Learned estimates of DFT results for possibly hypothetical materials:

non-crystalline SiSrScON (20 at.% Si, 16.1 at.% Sr, 7.4 at.% Sc, 35 at.% O and 21.5 at.% N)
functional: an ML model of a learned potential
density ρ: 3.6 g/cm3